Q: What does ML-r2SCAN with HSE06 band edges give for substitutional Pm on the Li site (Pm$_{Li}$) in Li$_{2}$GeS$_{3}$ (Cc) (under the most favorable growth conditions for the defect) (remark: further charges may be stable)?
A: The defect formation energy with E$_{F}$ halfway between the VBM and CBM is 2.1 eV.

Q: What does ML-r2SCAN with HSE06 band edges give for substitutional Zn on the Be site (Zn$_{Be}$) in La$_{3}$BeAlS$_{7}$ (P6$_{3}$) (under the most favorable growth conditions for the defect) (remark: further charges may be stable)?
A: The defect formation energy with E$_{F}$ halfway between the VBM and CBM is 0.1 eV.

Q: What does ML-r2SCAN+rVV10 with HSE06 band edges give for substitutional Ge on the Si site (Ge$_{Si}$) in Sr$_{2}$GaSiP (P2$_{1}$/m) (under the most favorable growth conditions for the defect) (remark: further charges may be stable)?
A: The defect formation energy with E$_{F}$ halfway between the VBM and CBM is 0.1 eV.

Task: estimate the ML-r2SCAN+rVV10 with HSE06 band edges result for substitutional Tm on the In site (Tm$_{In}$) in InGa$_{2}$As$_{3}$ (Cc) (under the most favorable growth conditions for the defect) (remark: further charges may be stable).
Answer: defect formation energy with E$_{F}$ halfway between the VBM and CBM 2.0 eV

Q: What does ML-r2SCAN with HSE06 band edges give for interstitial O in Zr8O7Se8S (P31m) (in the growth that favours it most) (remark: further charges may be stable)?
A: The defect formation energy with E$_{F}$ halfway between the VBM and CBM is 2.3 eV.

Task: estimate the ML model of the study of a defect (r2SCAN, against HSE06's band edges) result for substitutional Pd on the Bi site (Pd$_{Bi}$) in ErBi$_{3}$O$_{6}$ (C2/m) (remark: further charges may be stable).
Answer: ΔH$_{f}$ of the defect at E$_{F}$ = E$_{VBM}$ + E$_{g}$/2 in its most favorable growth limit 1.2 eV

Q: What does an ML model of the study of a defect (r2SCAN, against HSE06's band edges) give for interstitial Fe (Fe$_{i}$) in corundum-type Mg$_{4}$Nb$_{2}$O$_{9}$ (remark: further charges may be stable)?
A: The ΔH$_{f}$ of the defect at E$_{F}$ = E$_{VBM}$ + E$_{g}$/2 in its most favorable growth limit is 0.9 eV.

Q: What does an ML model of the study of a defect (r2SCAN+rVV10, against HSE06's band edges) give for substitutional Zn on the Sb site (Zn$_{Sb}$) in BiSb$_{7}$Te$_{12}$ (C2/m) (remark: further charges may be stable)?
A: The ΔH$_{f}$ of the defect at E$_{F}$ = E$_{VBM}$ + E$_{g}$/2 in its most favorable growth limit is 0.2 eV.